Estimates, from a fitted model

For each compound: ML-estimated melting temperature [K]; ML-estimated indentation hardness [HV]; ML-estimated enthalpy of formation ΔH_f [eV/atom]
Ti3.53Au0.47 1593 484 -0.16
SmTlRe3 1978 590 -0.04
AgTlAs2Se6 675 104 -0.14
Sr2NiB2O6 1716 713 -2.77
BiFe 1089 222 0.14
Cr0.9Fe0.1 1862 682 0.07
Cd6SiP6O23 1360 534 -2.28
In11Eu 584 105 -0.20
FeGa4Eu 1147 399 -0.41
PtCoV 1732 394 -0.30
F 78.0 53 -0.22
Cr2HfO8 1210 544 -2.20
WGdCl9 524 118 -1.49
Na3NdBr6 833 57 -1.99
Mg3Y 1078 142 -0.14